Estimates for ideal, clean interfaces

Within ML-predicted r²SCAN+rVV10, CuZn(110) on RuSi(110) (caesium chloride structure) (remark: this method has passed no lab check, and failed one on pairs that react) is found to have a W<sub>sep</sub> of 3.05 J m-2.
a W<sub>5</sub>Si<sub>3</sub>(101) (I4/mcm)/HfMo<sub>2</sub>(111) (Fd-3m) stack was studied in ML-predicted r²SCAN+rVV10, where its W<sub>sep</sub> equals 5.33 J m-2.
a CuAl(11-2) (C2/m)/SrCN<sub>2</sub>(11-20) (R-3m) stack was studied in ML-predicted r²SCAN+rVV10 (remark: this method failed a lab check: work of separation), where its W<sub>sep</sub> equals 1.08 J m-2.
Within ML-predicted r²SCAN+rVV10, a HoMg(100) (Pm-3m)/CaGeN<sub>2</sub>(001) (I-42d) stack (remark: this method failed a lab check: work of separation) is found to have a W<sub>sep</sub> of 3.07 J m-2.
a LuPd(110) (Pm-3m)/ZnCN<sub>2</sub>(110) (I-42d) stack was studied in ML-predicted r²SCAN+rVV10 (remark: this method failed a lab check: work of separation), where its W<sub>sep</sub> equals 1.61 J m-2.
Cmcm ScGe(111) on Cmc21 Ca3Ti2O7(110) was studied in ML-predicted r²SCAN+rVV10 (remark: this method failed a lab check: work of separation), where its W<sub>sep</sub> equals 0.99 J m-2.
Within ML-predicted r²SCAN+rVV10, a ZrSi<sub>2</sub>(010) (Cmcm)/Ni<sub>3</sub>S<sub>2</sub>(10-11) (R32) stack is found to have a W<sub>sep</sub> of 2.78 J m-2.
Within ML-predicted r²SCAN+rVV10, a Tc(0001) (P6<sub>3</sub>/mmc)/Pr(0001) (P6<sub>3</sub>/mmc) stack is found to have a W<sub>sep</sub> of 3.31 J m-2.
Within ML-predicted r²SCAN+rVV10, a Ca<sub>3</sub>AsN(100) (Pnma)/PbTe(110) (Fm-3m) stack is found to have a W<sub>sep</sub> of 0.93 J m-2.
a Ti(0001) (P6<sub>3</sub>/mmc)/Ru<sub>7</sub>B<sub>3</sub>(0001) (P6<sub>3</sub>mc) stack was studied in ML-predicted r²SCAN+rVV10, where its W<sub>sep</sub> equals 6.4 J m-2.
Im-3m V(110) on Pm-3n Nb3Pt(110) was studied in ML-predicted r²SCAN+rVV10, where its W<sub>sep</sub> equals 4.92 J m-2.
a MoTe<sub>2</sub>(0001) (P6<sub>3</sub>/mmc)/SnSe(111) (Cmcm) stack was studied in ML-predicted r²SCAN+rVV10, where its W<sub>sep</sub> equals 0.33 J m-2.
Within ML-predicted r²SCAN+rVV10, an InBi(001) (P4/nmm)/Pt<sub>2</sub>Si<sub>3</sub>(0001) (P6<sub>3</sub>/mmc) stack is found to have a W<sub>sep</sub> of 1.48 J m-2.
Within ML-predicted r²SCAN+rVV10, a ZrO<sub>2</sub>(110) (Fm-3m)/Cs<sub>2</sub>P<sub>3</sub>(100) (Fmmm) stack is found to have a W<sub>sep</sub> of 0.52 J m-2.
I-4 Ni3P(101) on P63/mmc V2AlC(0001) was studied in ML-predicted r²SCAN+rVV10, where its W<sub>sep</sub> equals 4.77 J m-2.
Within ML-predicted r²SCAN+rVV10, Ca(001) on Sr-ended SrMoO3(001) (cubic perovskite structure) (remark: this method has passed no lab check, and failed one on pairs that react) is found to have a W<sub>sep</sub> of 0.75 J m-2.